{"formula": "NiGe (011) (Pnma)/BP (110) (F-43m)", "xc": "ML-r2SCAN+rVV10", "remark": "this method failed a lab check", "separation work [J/m2]": 1.91}
{"formula": "SrN2O6 (100) (Pa-3)/AgSbF6 (100) (Ia-3)", "xc": "ML-r2SCAN+rVV10", "remark": "this method failed a lab check", "separation work [J/m2]": 0.42}